Surrogate-model predictions

Calculations on the Zr-terminated SrZrO3(010)/Be(0001) interface with estimated r2SCAN+rVV10 (remark: this method failed a lab check: a work of adhesion's change between two substrates) yield a work of separation of 1.2 J/m².

With estimated r2SCAN+rVV10, we obtain for B6As(10-11) on a ZnGa2O4(110) substrate a work of separation of 2 J/m².

Calculations on the CaCO3(10−14)/Cu(111) interface with estimated r2SCAN+rVV10 (remark: this method failed a lab check: a work of adhesion's change between two substrates) yield a work of separation of 0.6 J/m².

With estimated r2SCAN+rVV10, we obtain for YB2(10-11) on a VB(010) substrate a work of separation of 3.9 J/m².

With estimated r2SCAN+rVV10, we obtain for CuBr(110) on a K2HgO2(001) substrate a work of separation of 0.2 J/m².

Calculations on NaH(100) on a SrWO4(101) substrate with estimated r2SCAN+rVV10 yield a work of separation of 0.5 J/m².

With estimated r2SCAN+rVV10, we obtain for HoTl(100) on a Ba2ZnBi2(010) substrate (remark: this method failed a lab check: work of separation) a work of separation of 1.3 J/m².

With estimated r2SCAN+rVV10, we obtain for Mg(10-10) on a Sr3P2O8(0001) substrate (remark: this method failed a lab check: work of separation) a work of separation of 0.4 J/m².

With estimated r2SCAN+rVV10, we obtain for Pm-3n V3Ge(100) on P4/nmm TaMoN(001) a work of separation of 2.6 J/m².

Calculations on Ti3O(0001) on a B13C2(01-12) substrate with estimated r2SCAN+rVV10 yield a work of separation of 6.5 J/m².

Calculations on La(111) on Zr-ended SrZrO3(010) (orthorhombic perovskite structure) with estimated r2SCAN+rVV10 (remark: this method failed a lab check: a work of adhesion's change between two substrates) yield a work of separation of 1.9 J/m².

Calculations on Yb(111) on a Sc3InN(111) substrate with estimated r2SCAN+rVV10 yield a work of separation of 2.2 J/m².

Calculations on Er(10-11) on a PtCoO2(11-20) substrate with estimated r2SCAN+rVV10 yield a work of separation of 4.7 J/m².

Calculations on I-42m V3S(100) on P4/mmm MnPd(001) with estimated r2SCAN+rVV10 yield a work of separation of 3.8 J/m².

With estimated r2SCAN+rVV10, we obtain for Pb2O3(10-1) on a MnO2(100) substrate a work of separation of 1.2 J/m².

Calculations on F-43m AlSb(100) on P-4m2 InGaSb2(001) [zincblende (100)] with estimated r2SCAN+rVV10 yield a work of separation of 2 J/m².

Calculations on TaAs(103) on a Pt(100) substrate with estimated r2SCAN+rVV10 yield a work of separation of 3.6 J/m².

Calculations on PbTe(100) on a CaF2(111) substrate with estimated r2SCAN+rVV10 yield a work of separation of 0.3 J/m².

With estimated r2SCAN+rVV10, we obtain for Im-3m Li(110) on F-43m Li2AgSb(100) (remark: this method failed a lab check: work of separation) a work of separation of 1.2 J/m².

Calculations on Th(111) on a Pd(111) substrate with estimated r2SCAN+rVV10 yield a work of separation of 4.8 J/m².

Calculations on Pd3Te2(010) on a Rb2Se(110) substrate with estimated r2SCAN+rVV10 (remark: this method failed a lab check: work of separation) yield a work of separation of 0.8 J/m².

Calculations on Pnma Ca3AsN(110) on P-3m1 Nd2O2Se(0001) with estimated r2SCAN+rVV10 yield a work of separation of 0.9 J/m².

With estimated r2SCAN+rVV10, we obtain for Sc(0001) on ZrO2(001) (tetragonal zirconia structure) (remark: this method failed a lab check: a work of adhesion's change between two substrates) a work of separation of 2.6 J/m².

Calculations on P63/mmc K3P(10-10) on P-3m1 BaMg2Bi2(0001) with estimated r2SCAN+rVV10 yield a work of separation of 0.7 J/m².

Calculations on YbPd(111) on a PdGe(101) substrate with estimated r2SCAN+rVV10 yield a work of separation of 2.8 J/m².

With estimated r2SCAN+rVV10, we obtain for Ni3Ge(111) on a PdHg(110) substrate a work of separation of 2.7 J/m².

Calculations on ZrNi3(0001) on a Zr3Al3C5(0001) substrate with estimated r2SCAN+rVV10 yield a work of separation of 3.2 J/m².

Calculations on Pbcn Mo2C(101) on Pm-3n V3Sb(111) with estimated r2SCAN+rVV10 yield a work of separation of 5.2 J/m².

Calculations on BaAgSb(11-20) on a RbSmS2(10-14) substrate with estimated r2SCAN+rVV10 yield a work of separation of 0.7 J/m².

Calculations on Cu3Al(001) on a TiRe(110) substrate with estimated r2SCAN+rVV10 yield a work of separation of 4.1 J/m².

Calculations on In(101) on a NbIr3(100) substrate with estimated r2SCAN+rVV10 yield a work of separation of 3.7 J/m².

Calculations on IrO2(100) on a Cs(110) substrate with estimated r2SCAN+rVV10 yield a work of separation of 2 J/m².